Formula	Theory	Remark	Estimated Tauc gap [eV]
a-Ge₈Si₂₆Se₆₆	ML-r2SCAN with HSE06's shift	a learned potential made the glass; this method failed a lab check	2.1
amorphous Ta63Pb37 oxide	ML-r2SCAN with HSE06's shift	a learned potential made the glass; this method failed a lab check	4.1
amorphous Bi84Sc16 oxynitride with 76% N	ML-r2SCAN with HSE06's shift	a learned potential made the glass; this method failed a lab check	1.8
a-As₁₅Sb₃₀Se₅₅	ML-r2SCAN with HSE06's shift	a learned potential made the glass; this method failed a lab check	1.3
a-Hf₀.₇₆Al₀.₁₃Si₀.₁₁O₁.₃₁₃N₀.₄₁₅	ML-r2SCAN with HSE06's shift	a learned potential made the glass; this method failed a lab check	4.0
a-Hf₀.₅₉La₀.₂₄Al₀.₁₇O₀.₅₆₈N₀.₈₁₈	ML-r2SCAN with HSE06's shift	a learned potential made the glass; this method failed a lab check	3.2
a-As₄Se₈₄S₁₂	ML-r2SCAN with HSE06's shift	a learned potential made the glass; this method failed a lab check	1.5
a-In₃₅As₁₁S₅₄	ML-r2SCAN with HSE06's shift	a learned potential made the glass; this method failed a lab check	1.6